Machine-learning estimates, not calculations

Task: estimate the ML-predicted hybrid DFT (HSE06) result for a Mg substitutional on Si complexed with an Ag substitutional on Si in alpha-quartz SiO2 in P3221, No. 154.
Answer: association energy (Ag_Si (q = 0) + Mg_Si (q = +1) → (Ag_Si-Mg_Si) (q = +1), positive means attraction) 2.7 eV

Task: estimate the estimated hybrid DFT (HSE06) result for P on Hf's site next to interstitial K in monoclinic HfO2 in P21/c.
Answer: association energy (P_Hf (q = -1) + K_i (q = +1) → (P_Hf-K_i) (q = 0), positive means attraction) 0.97 eV

Task: estimate the ML-estimated hybrid DFT (HSE06) result for a Hf substitutional on In complexed with a Ga substitutional on P in ZB InP (remark: shallow levels aren't counted).
Answer: charge-state transition level (0/-) referenced to the VBM 0.8 eV

Task: estimate the ML-estimated hybrid DFT (HSE06) result for a Fe substitutional on Si complexed with a B substitutional on C in 4H-SiC in P63mc, No. 186.
Answer: association energy (B_C (q = -1) + Fe_Si (q = -1) → (B_C-Fe_Si) (q = -2), positive means attraction) -0.73 eV

Task: estimate the ML-estimated hybrid DFT (HSE06) result for a Ge vacancy complexed with a Sn substitutional on Ge in rutile GeO2.
Answer: association energy (Sn_Ge (q = 0) + V_Ge (q = -2) → (Sn_Ge-V_Ge) (q = -2), positive means attraction) 0.39 eV

Q: What does ML-estimated hybrid DFT (HSE06) give for a Hf substitutional on Sc complexed with an Al substitutional on Sc in C-type Sc2O3 (remark: shallow levels aren't counted)?
A: The charge-state transition level (-/2-) referenced to the VBM is 5.69 eV.

Q: What does ML-predicted hybrid DFT (HSE06) give for an interstitial K atom complexed with a Li substitutional on Zn in zinc-blende ZnS in F-43m, No. 216?
A: The association energy (Li_Zn (q = -1) + K_i (q = +1) → (Li_Zn-K_i) (q = 0), positive means attraction) is 0.76 eV.

Q: What does ML-estimated DFT (r2SCAN) give for V_As-mediated C_As diffusion in zinc-blende GaAs (charge state 0)?
A: The migration barrier is 2.57 eV.

Q: What does estimated hybrid DFT (HSE06) give for an interstitial H atom complexed with an interstitial Be atom in CuAu-I ordered InGaAs2 (ordered arrangement of the alloy atoms)?
A: The association energy (p-type limit, EF = Ev, positive means attraction) is -0.59 eV.

Q: What does ML-estimated hybrid DFT (HSE06) give for the Ge–vacancy pair in C in Fd-3m, No. 227?
A: The association energy (n-type limit, EF = Ec, positive means attraction) is 8.46 eV.

Q: What does ML-hybrid DFT (HSE06) give for an interstitial Li atom complexed with an interstitial H atom in wurtzite GaN in P63mc, No. 186?
A: The association energy (H_i (q = -1) + Li_i (q = +1) → (H_i-Li_i) (q = 0), positive means attraction) is 1.02 eV.

Q: What does ML-predicted hybrid DFT (HSE06) give for a Nb substitutional on Cd complexed with an Ag substitutional on Cd in zinc-blende CdTe?
A: The association energy (neutral defects, positive means attraction) is 1.5 eV.

Q: What does ML-estimated DFT (r2SCAN) give for As hopping between interstitial positions in corundum Al2O3 (charge state +3)?
A: The migration barrier is 2.97 eV.

Task: estimate the estimated hybrid DFT (HSE06) result for V_O-mediated P_O diffusion in β-Ga2O3 (charge state +1).
Answer: migration barrier 2.44 eV

Task: estimate the estimated hybrid DFT (HSE06) result for a Te vacancy complexed with a Sn substitutional on Zn in ZnTe in F-43m, No. 216.
Answer: association energy (Sn_Zn (q = 0) + V_Te (q = 0) → (Sn_Zn-V_Te) (q = 0), positive means attraction) 0.9 eV

Q: What does estimated DFT (r2SCAN) give for Ga hopping between interstitial positions in wurtzite BeO (charge state +3)?
A: The migration barrier is 1.67 eV.

Task: estimate the estimated hybrid DFT (HSE06) result for an interstitial H atom complexed with a Si substitutional on Sn in rutile SnO2 in P42/mnm, No. 136 (remark: shallow levels aren't counted).
Answer: charge-state transition level (2+/+) under the CBM 2.83 eV

Task: estimate the ML-predicted hybrid DFT (HSE06) result for an In vacancy complexed with an As substitutional on O in InGaZnO4 in P2/m, No. 10 (ordered arrangement of the alloy atoms).
Answer: association energy (As_O (q = +1) + V_In (q = -3) → (As_O-V_In) (q = -2), positive means attraction) 2.68 eV

Q: What does surrogate hybrid DFT (HSE06) give for an interstitial Na atom complexed with an interstitial H atom in cubic GaP?
A: The association energy (H_i (q = +1) + Na_i (q = +1) → (H_i-Na_i) (q = +2), positive means attraction) is -0.25 eV.

Q: What does ML-predicted hybrid DFT (HSE06) give for a F substitutional on O complexed with a Be substitutional on Hf in zircon-type HfSiO4 (remark: shallow levels aren't counted)?
A: The charge-state transition level (2+/+) referenced to the VBM is 0.23 eV.

Task: estimate the ML-estimated hybrid DFT (HSE06) result for an In vacancy complexed with a S substitutional on O in c-In2O3.
Answer: association energy (S_O (q = +2) + V_In (q = 0) → (S_O-V_In) (q = +2), positive means attraction) 4.68 eV

Q: What does estimated hybrid DFT (HSE06) give for a F substitutional on N complexed with an Al substitutional on B in hexagonal BN?
A: The association energy (neutral defects, positive means attraction) is 2.58 eV.

Q: What does ML-estimated DFT (r2SCAN) give for Nb hopping between interstitial positions in bixbyite Y2O3 (charge state +1)?
A: The migration barrier is 1.99 eV.

Task: estimate the ML-estimated hybrid DFT (HSE06) result for an interstitial Cr atom complexed with Bi at a substitutional site in diamond cubic Si in Fd-3m, No. 227.
Answer: association energy (Bi_Si (q = +1) + Cr_i (q = +1) → (Bi_Si-Cr_i) (q = +2), positive means attraction) -0.31 eV

Task: estimate the estimated hybrid DFT (HSE06) result for an interstitial Co atom complexed with a W substitutional on Hf in HfZrO4 in Pc, No. 7 (ordered arrangement of the alloy atoms) (remark: shallow levels aren't counted).
Answer: charge-state transition level (2+/+) referenced to the VBM 3.24 eV

Task: estimate the estimated hybrid DFT (HSE06) result for a Ti substitutional on Si complexed with a Ga substitutional on Si in β-Si3N4.
Answer: association energy (Ga_Si (q = -1) + Ti_Si (q = -1) → (Ga_Si-Ti_Si) (q = -2), positive means attraction) -0.65 eV

Task: estimate the ML-estimated DFT (r2SCAN) result for Cr migration by the interstitial mechanism in CaF2 in Fm-3m (fluorite-type, charge +3).
Answer: migration barrier 2.39 eV

Q: What does estimated hybrid DFT (HSE06) give for an interstitial Cl atom complexed with a Sn substitutional on Al in wurtzite AlN in P63mc, No. 186?
A: The association energy (Sn_Al (q = -1) + Cl_i (q = -1) → (Sn_Al-Cl_i) (q = -2), positive means attraction) is 0.37 eV.

Task: estimate the ML-estimated hybrid DFT (HSE06) result for an interstitial Na atom complexed with a Mo vacancy in 2H-MoS2.
Answer: association energy (neutral defects, positive means attraction) 2.04 eV

Task: estimate the estimated hybrid DFT (HSE06) result for Ag on Zn's site next to Sc on Zn's site in wurtzite ZnO in P63mc.
Answer: association energy (Ag_Zn (q = -1) + Sc_Zn (q = +1) → (Ag_Zn-Sc_Zn) (q = 0), positive means attraction) 0.58 eV